| Crystal | Symmetry | Functional | Remark | Band-gap shift per unit pressure [meV/GPa] |
|---|---|---|---|---|
| C8H10CdCl2N4 | Pc | ML-r²SCAN+rVV10 | - | -102 |
| tetragonal ordered LiMg0.5Zn0.5P | I-42d, No. 122 | ML-DFT-r2SCAN | - | -18 |
| KInI4 | R3c | ML-r²SCAN+rVV10 | - | -141 |
| orthorhombic Y2Hf3O9 | Pnma, No. 62 | ML-DFT-r2SCAN | - | -4 |
| monoclinic YVO4 | C2, No. 5 | ML-DFT-r2SCAN | - | 7 |
| Sr2TeSe | P4/mmm | ML-r²SCAN+rVV10 | - | -57 |
| orthorhombic Sr3Ga2P4 | Pnna, No. 52 | ML-DFT-r2SCAN | - | -12 |
| CuMnGaS3 | Cm | ML-r²SCAN+rVV10 | - | 56 |
| monoclinic MgSiO2(TeO3) | P2/m, No. 10 | ML-r²SCAN+rVV10 | - | -9 |
| monoclinic Ca2YbRuO6 | C2, No. 5 | ML-DFT-r2SCAN | - | 2 |
| tetragonal KNdCl4 | P4/nbm, No. 125 | ML-r²SCAN+rVV10 | 4f levels left out | -29 |
| hexagonal Sr3LaV3O12 | P61, No. 169 | ML-DFT-r2SCAN | - | 8 |
| triclinic MoO(WO4) | P-1, No. 2 | ML-r²SCAN+U | - | -12 |
| cubic CrO3 | Pm-3m, No. 221 | ML-DFT-r2SCAN | - | 2 |
| KHg2O2I | P6222 | ML-DFT-r2SCAN | - | 32 |
| tetragonal NaLaTa2O7 | I-4m2, No. 119 | ML-DFT-r2SCAN | - | 2 |
| tetragonal BaVAsO4 | I-42m, No. 121 | ML-r²SCAN+U | - | -7 |
| monoclinic Sr3CoRhO6 | C2/c, No. 15 | ML-r²SCAN+U | - | -2 |
| orthorhombic LaScO3 | Imma, No. 74 | ML-DFT-r2SCAN | - | 10 |
| orthorhombic LiH2PO3 | Pna21, No. 33 | ML-DFT-r2SCAN | - | 55 |
| orthorhombic ordered Rb0.25Na0.75ZnF3 | Fdd2, No. 43 | ML-r²SCAN+U | - | 29 |
| orthorhombic Gd(SO3)F | Pnma, No. 62 | ML-DFT-r2SCAN | - | 51 |
| monoclinic SrZnO3 | C2/c, No. 15 | ML-r²SCAN+U | - | 18 |
| monoclinic V6P4O21 | P21/c, No. 14 | ML-r²SCAN+U | - | -3 |
| hexagonal Li3Ta7O19 | P63/m, No. 176 | ML-DFT-r2SCAN | - | 19 |
| cubic La3Au3Sb4 | I-43d, No. 220 | ML-r²SCAN+rVV10 | - | 3 |
| monoclinic Ba2Sc2(B2S5)(BS3)2 | C2/c, No. 15 | ML-DFT-r2SCAN | - | -16 |
| monoclinic Cs3(HF)2(HSO4)(SO4) | C2, No. 5 | ML-DFT-r2SCAN | - | 184 |
| Ra3La2Nb2O9 | P-62m | ML-r²SCAN+U | - | 4 |
| monoclinic AgRhS2 | P21/m, No. 11 | ML-DFT-r2SCAN | - | -4 |
| CrGeTeO6 | P42nm | ML-r²SCAN+U | - | 25 |